The numbers that follow are not calculations or measurements: all are machine-learned estimates of what the specified method would give. Some random noise has been added.

Our surrogate r2SCAN+rVV10 estimate of the relaxed work of separation (impurity left on the energetically preferred surface) for Bi(0001) bonded to BaO-ended BaTiO3(001) (cubic perovskite structure) with F at 6.3 atoms per nm² in between (remark: this method failed a lab check: a work of adhesion's change between two substrates) is 0.62 J/m2.
The surrogate r2SCAN prediction for the work of adhesion (energy per area to part the interface into relaxed surfaces, leaving the impurity where the energy is lower) of the AgMg(110)/Mg-ended aluminium diboride-type MgB2(0001) stack with F at a dose of 1.2e15 cm^-2 between the layers (remark: not checked against measurements) is 0.1 J/m2.
Surrogate r2SCAN+rVV10 predicts the work of separation for Au(111) on HfN(110) (rock salt structure) with H at 0.30 monolayer coverage between them (remark: this method has passed no lab check, and failed one on pairs that react) to be 2.03 J/m².
This section concerns the Cd(0001)/V-ended VB2(0001) (aluminium diboride structure) interface after the addition of 14.8 atoms of C per square nanometre (remark: this method has passed no lab check, and failed one on pairs that react), whose interfacial work of separation in surrogate r2SCAN+rVV10 is 0.50 J/m².
The relaxed work of adhesion that surrogate r2SCAN+rVV10 assigns to a layer of In(101) on a substrate of rock salt-type HfC(001) with 7.6e14 P atoms per square centimetre sandwiched between them (remark: this method has passed no lab check, and failed one on pairs that react) is about 0.74 J/m².
At the surrogate r2SCAN level, the film-substrate work of separation (including relaxation, with the impurity remaining on the surface where it is more stable) for Ta(110) in contact with tetragonal zirconia-type ZrO2(001) across an interface containing a sheet density of 9.0e14 S atoms per cm² (remark: not checked against measurements) is about 0.1 J/m².
In the surrogate r2SCAN description of Ag(111) deposited over 8.4e14 O atoms per square centimetre on B-type pentoxide-type Ta2O5(100) (remark: not checked against measurements), the relaxed work of separation is 0.7 J/m².
Surrogate r2SCAN+rVV10 predicts the relaxed work of separation for Au(001) on HfSiO4(100) (zircon structure) with Cr at an areal density of 2.6 nm^-2 between them (remark: this method failed a lab check: a work of adhesion's change between two substrates) to be 1.1 J/m2.
For a system consisting of the Ru(0001)-on-V-ended aluminium diboride-type VB2(0001) interface carrying N at 9.3 atoms per nm² (remark: this method has passed no lab check, and failed one on pairs that react), the surrogate r2SCAN+rVV10 relaxed separation energy per unit area is 3.6 J/m².
For a system consisting of Ir(001) on Nb2C(01-11) (anti-CdI2 structure) with Cr at 0.17 monolayer coverage where the two meet (remark: not checked against measurements), the surrogate r2SCAN relaxed separation work is 4.25 J/m².
For NiAl(110)/fluorite-type CoSi2(110) with 8.4e14 atoms/cm² of Cl between film and substrate (remark: this method has passed no lab check, and failed one on pairs that react), the work of separation (relaxed separated slabs minus the joined interface, per unit area, with the impurity on its preferred side) at the surrogate r2SCAN+rVV10 level of theory is 0.43 J/m².
At the surrogate r2SCAN level, the impurity-modified work of separation for Co(0001) bonded to fluorite-type CaF2(111) with 1.0e15 C atoms per square centimetre in between (remark: not checked against measurements) is about 0.4 J/m2.
If surrogate r2SCAN is used for a layer of TiAl(101) on a substrate of TaB(111) (CrB structure) with 1.2e15 atoms/cm² of N sandwiched between them (remark: not checked against measurements), the resulting interfacial work of separation (both surfaces relaxed, impurity retained by the one that binds it more strongly) is 2.26 J/m².
[surrogate r2SCAN+rVV10] The film-substrate work of separation (including relaxation, with the impurity remaining on the surface where it is more stable) for TiN(001) deposited over 9.6 atoms/nm² of O on anti-CdI2-type Ta2C(01-11) (remark: this method has passed no lab check, and failed one on pairs that react) is about 1.57 J/m².
Within surrogate r2SCAN+rVV10, the separation energy per unit area (after relaxation, impurity kept on the side that minimizes the energy) for Ta2C(01-11) (anti-CdI2 structure) coated with Cr(110), with a sheet density of 9.2e14 S atoms per cm² at the boundary (remark: this method has passed no lab check, and failed one on pairs that react) comes to 1.6 J/m².
Going by surrogate r2SCAN+rVV10, the impurity-modified work of separation for a film of Pt(001) on lithium niobate-type LiTaO3(10-10) with a sheet density of 2.8e14 Cl atoms per cm² at the interface (remark: this method failed a lab check: a work of adhesion's change between two substrates) should be about 0.5 J/m2.
With exchange and correlation described by surrogate r2SCAN+rVV10, the work of separation for Cr(110) on La2O3(0001) (A-type sesquioxide structure) with an amount of B equivalent to 1/4 ML between them (remark: this method failed a lab check: a work of adhesion's change between two substrates) is about 1.9 J/m².
If you need the work of separation for the Pt(111)/Ti-ended 211 MAX-type Ti2AlC(0001) boundary decorated with C at 7.1 atoms per nm² (remark: not checked against measurements), surrogate r2SCAN gives 3.7 J/m2.
